A fitted model's guesses for known or invented materials:

[ML-PBEsol] Ac4FeNiN4 (P21/m): bulk modulus = 102 GPa
[ML-r2SCAN] Ta5Au2Os8Zn5 (P4/mmm): bulk modulus = 237 GPa
[ML-r2SCAN] Sc2InGa2 (Cmmm): bulk modulus = 81 GPa
[ML-r2SCAN] AlGeVO5 (Pnma): bulk modulus = 154 GPa
[ML-r2SCAN] Na3TlS3 (P213): bulk modulus = 26.1 GPa
[ML-r2SCAN+rVV10] TiW7 (Im-3m): bulk modulus = 294 GPa
[ML-r2SCAN+rVV10] AcY2Pd3Te6 (C2/m): bulk modulus = 58 GPa
[ML-r2SCAN] Ti3Re4C5 (R-3m): bulk modulus = 330 GPa